Properties predicted by machine learning for materials that may not exist (not first-principles results):

ML-r²SCAN run on amorphous HfSiO4 with a crystalline Ta3MoN4 metal gate, with 7 interfacial O atoms per nm² (remark: a learned potential made the glass) finished: unrelaxed work of separation = 2.73 J/m²
ML-r²SCAN run on amorphous HfSiO4 with a crystalline TaC metal gate (remark: a learned potential made the glass) finished: unrelaxed work of separation = 1.28 J/m²
ML-r²SCAN run on YTa on amorphous ZrO2 (remark: a learned potential made the glass) finished: unrelaxed work of separation = 4.08 J/m²
ML-r²SCAN run on amorphous ZrO2 with a largely disordered CaMo metal gate, with 7 interfacial O atoms per nm² (remark: a learned potential made the glass) finished: unrelaxed work of separation = 3.40 J/m²